Surrogate-model predictions

When P63/mmc Co(10-11) on P-4m2 InGaAs2(100) [zincblende (110)] is calculated with ML-r²SCAN+rVV10 (remark: this method failed a lab check: work of separation), the ideal work of separation is 2.2 J m-2.

When orthorhombic ScGe(001) grown on tetragonal TiAl(110) is calculated with ML-r²SCAN+rVV10, the ideal work of separation is 2.4 J m-2.

When tetragonal Sn(110) grown on hexagonal MnBi(10-10) is calculated with ML-r²SCAN+rVV10, the ideal work of separation is 1.1 J m-2.

We ran ML-r²SCAN+rVV10 on Fd-3m Ti2C(111) on Pm-3m HoTl(111) and found that its ideal work of separation is 3 J m-2.

We ran ML-r²SCAN+rVV10 on β-Co(100) grown on monoclinic CuAl(001) and found that its ideal work of separation is 3.5 J m-2.

When cubic ScB12(110) grown on tetragonal CuGaS2(110) is calculated with ML-r²SCAN+rVV10 (remark: this method failed a lab check: work of separation), the ideal work of separation is 2.1 J m-2.

When cubic RuS2(100) grown on tetragonal KN3(112) is calculated with ML-r²SCAN+rVV10, the ideal work of separation is 0.6 J m-2.

When P-6m2 MoC(10-10) on F-43m InP(110) is calculated with ML-r²SCAN+rVV10 (remark: this method failed a lab check: work of separation), the ideal work of separation is 1.7 J m-2.

When Fm-3m KCl(100) on P-3m1 Hf2N2S(0001) is calculated with ML-r²SCAN+rVV10, the ideal work of separation is 0.3 J m-2.

We ran ML-r²SCAN+rVV10 on rhombohedral SrSn2As2(0001) grown on zircon-type ThSiO4(100) (remark: this method failed a lab check: work of separation) and found that its ideal work of separation is 0.4 J m-2.

We ran ML-r²SCAN+rVV10 on P-6m2 MoC(11-20) on Pm-3m ErMg(100) and found that its ideal work of separation is 3.5 J m-2.

We ran ML-r²SCAN+rVV10 on tetragonal Ba2ZrO4(110) grown on tetragonal CdAs2(110) and found that its ideal work of separation is 0.7 J m-2.

We ran ML-r²SCAN+rVV10 on I4/mmm NbGa3(112) on P63/mmc Ti(10-10) and found that its ideal work of separation is 4 J m-2.

We ran ML-r²SCAN+rVV10 on tetragonal WSi2(001) grown on orthorhombic LaRh(010) and found that its ideal work of separation is 2.7 J m-2.

We ran ML-r²SCAN+rVV10 on rhombohedral RbErO2(0001) grown on monoclinic ZnV2O6(10-1) and found that its ideal work of separation is 0.5 J m-2.

When a film of Sr(001) on β-YF3-structured YF3(001) is calculated with ML-r²SCAN+rVV10 (remark: this method failed a lab check: a work of adhesion's change between two substrates), the ideal work of separation is 0.8 J m-2.

When orthorhombic FeSi2(110) grown on rhombohedral LaCuO2(01-12) is calculated with ML-r²SCAN+rVV10, the ideal work of separation is 2.1 J m-2.

When hexagonal Tc(0001) grown on β-Li3Sb(111) is calculated with ML-r²SCAN+rVV10 (remark: this method failed a lab check: work of separation), the ideal work of separation is 1.6 J m-2.

When I4/mcm Nb5Ge3(110) on Pnma GdAlO3(001) is calculated with ML-r²SCAN+rVV10 (remark: this method failed a lab check: work of separation), the ideal work of separation is 1.8 J m-2.

We ran ML-r²SCAN+rVV10 on CuAu-type NbIr(101) grown on hexagonal NbN(10-10) and found that its ideal work of separation is 3.4 J m-2.

We ran ML-r²SCAN+rVV10 on orthorhombic WTe2(001) grown on orthorhombic NbB(001) and found that its ideal work of separation is 1.3 J m-2.

We ran ML-r²SCAN+rVV10 on cubic LaMg2(111) grown on hexagonal NbN(10-10) and found that its ideal work of separation is 2.5 J m-2.

We ran ML-r²SCAN+rVV10 on hexagonal MoSe2(0001) grown on tetragonal AgYTe2(100) and found that its ideal work of separation is 0.2 J m-2.

We ran ML-r²SCAN+rVV10 on tetragonal VNi3(001) grown on cubic ZnSe2(110) (remark: this method failed a lab check: work of separation) and found that its ideal work of separation is 3 J m-2.

We ran ML-r²SCAN+rVV10 on tetragonal AlGaAs2(100) [zincblende (110)] grown on tetragonal Th2N2Te(101) and found that its ideal work of separation is 0.8 J m-2.

We ran ML-r²SCAN+rVV10 on Cmce P(010) on Fdd2 Ag2O3(010) and found that its ideal work of separation is 4.3 J m-2.

We ran ML-r²SCAN+rVV10 on α-Al(110) grown on cubic HgF2(110) (remark: this method failed a lab check: work of separation) and found that its ideal work of separation is 3.6 J m-2.

When a film of Sn(100) on rhombohedral MoB2-structured MoB2(01−12) is calculated with ML-r²SCAN+rVV10 (remark: this method has passed no lab check, and failed one on pairs that react), the ideal work of separation is 2.2 J m-2.

When orthorhombic Ru5Si3(010) grown on tetragonal Ni2B(101) is calculated with ML-r²SCAN+rVV10, the ideal work of separation is 4.2 J m-2.

When Fm-3m Mg2Sn(111) on Cmc21 Zn2PN3(100) is calculated with ML-r²SCAN+rVV10, the ideal work of separation is 1.1 J m-2.

We ran ML-r²SCAN+rVV10 on rhombohedral Bi2Te3(0001) grown on cubic CsH(100) and found that its ideal work of separation is 0.2 J m-2.

We ran ML-r²SCAN+rVV10 on cubic GaSb(110) grown on orthorhombic perovskite GdGaO3(100) and found that its ideal work of separation is 0.5 J m-2.